* C17H16N2O4S [P-1]: ML-r²SCAN+rVV10 mean electron effective mass 8.3 electron masses
* Cu3VSe4 (100)/cubic SrZrO3 (110) heterojunction, lattice match 2: ML-r²SCAN+rVV10 with HSE06 band edges valence offset (film less substrate) 1.84 eV
* Ag2FeSiSe4 [Pmn21]: ML-r²SCAN bulk modulus 55 GPa
* Rb3ErTaSF9 [Cmcm]: ML-HSE06 electronic permittivity 2.31